These calculated values have been blurred a little, so none is exact.

Question: For Sn substituting for Ga or In at the In0.25Ga0.75N/GaN(0001) interface (areal density 0.95 × 10¹⁴ cm⁻²), what is the interfacial segregation energy relative to bulk GaN in approximate r2SCAN meta-GGA? Answer: about -0.25 eV.
For a system consisting of Mg substituting for Al or Ga at the Al0.5Ga0.5As/GaAs(001) interface (areal density 1.56 × 10¹⁴ cm⁻²), the approximate HSE06 hybrid DFT interfacial segregation energy relative to bulk GaAs is 0.06 eV.
In the approximate r2SCAN meta-GGA description of Sb in place of N at the interface of In0.25Ga0.75N on GaN(0001) (0.71×10¹⁴ per cm²), the interfacial segregation energy relative to bulk GaN is about -0.78 eV.
For Cd substituting for Ga or In at the In0.25Ga0.75As/GaAs(001) interface (areal density 1.56 × 10¹⁴ cm⁻²), the approximate HSE06 hybrid DFT interfacial segregation energy relative to bulk GaAs is about -0.25 eV.
If you need the ΔE_seg (bulk Ge → interface) for Te in place of Ge at the interface of GaAs on Ge(110) (1.46×10¹⁴ per cm²), approximate HSE06 hybrid DFT gives about -0.41 eV.
For the interfacial segregation energy relative to bulk GaN of interfacial N-site C in the AlN/GaN(0001) heterostructure (areal density 2.85 × 10¹⁴ cm⁻²), approximate HSE06 hybrid DFT yields about 0.1 eV.
This section concerns Pb in place of Ge or Si at the interface of Si0.75Ge0.25 on Si(110) (1.19×10¹⁴ per cm²) (remark: the alloy is an ordered stand-in), whose interfacial segregation energy relative to bulk Si0.75Ge0.25 in approximate HSE06 hybrid DFT is about 0.02 eV.
For Cu as an interstitial at the interface of Si0.5Ge0.5 on Ge(001) (1.55×10¹⁴ per cm²) (remark: another sort of site lies lower; the alloy is an ordered stand-in), approximate HSE06 hybrid DFT gives the ΔE_seg (bulk Ge → interface) as -0.28 eV.
According to approximate r2SCAN meta-GGA, the interfacial segregation energy relative to bulk In0.5Ga0.5P for O in place of P at the interface of In0.5Al0.5P on In0.5Ga0.5P(001) (1.55×10¹⁴ per cm²) equals about -0.8 eV.
Note on tin occupying germanium or silicon sites at the interface of silicon grown on (001)-oriented Si0.75Ge0.25 (areal density 1.66 × 10¹⁴ cm⁻²) (remark: the alloy is an ordered stand-in): interfacial segregation energy relative to bulk Si0.75Ge0.25 with approximate r2SCAN meta-GGA is about 0.07 eV.
For the interfacial segregation energy relative to bulk GaAs of Sc substituting for Al or Ga at the Al0.25Ga0.75As/GaAs(001) interface (areal density 0.78 × 10¹⁴ cm⁻²), approximate r2SCAN meta-GGA yields about -0.1 eV.
For the interfacial segregation energy relative to bulk InP for N in place of As or P at the interface of In0.5Al0.5As on InP(001) (1.43×10¹⁴ per cm²), the approximate r2SCAN meta-GGA value is about -0.4 eV.
